Rough figures, taken from calculations and perturbed at random.

For a carbon-for-silicon substitution adjacent to a vacant nitrogen site in beta-silicon nitride (remark: C_Si–v_N(-3) can rearrange into a lower defect; C_Si–v_N can rearrange into a lower defect), the approximate hybrid DFT (HSE06) transition level below conduction band (-2/-3) is about 1.04 eV.
Next is a boron-for-gallium substitution adjacent to a vacant gallium site in wurtzite gallium(III) nitride (P63mc) (remark: B_Ga–v_Ga can rearrange into a lower defect), where approximate hybrid DFT (HSE06) puts the binding energy (positive if they attract) (between neutral defects) at 0.58 eV.
Going by approximate DFT (r2SCAN), the lowest energy found relative to the nearest pair (charge -3, 5.67 Å apart) for a beryllium-for-gallium substitution adjacent to a copper-for-gallium substitution in zincblende gallium(III) arsenide should be about 0.04 eV.
The metastable transition level below conduction band (0/-1) obtained with approximate hybrid DFT (HSE06) for a fluorine-for-oxygen substitution adjacent to a gallium-for-aluminum substitution in α-aluminum oxide is about 2.7 eV.
As for the crystalline Ta3Hf/a-Al2O3 interface, with 4.5 O/nm² at the interface (remark: a learned potential made the glass), the unrelaxed work of separation with approximate DFT (r2SCAN) comes out at 2.03 J/m².
As for a germanium-for-zirconium substitution adjacent to a tantalum-for-zirconium substitution in monoclinic zirconium dioxide (P21/c) (remark: some electrons of Ge_Zr–Ta_Zr(-2) may be the host's own), the binding energy (positive if they attract) (Fermi level at the conduction band's bottom) with approximate hybrid DFT (HSE06) comes out at -0.3 eV.
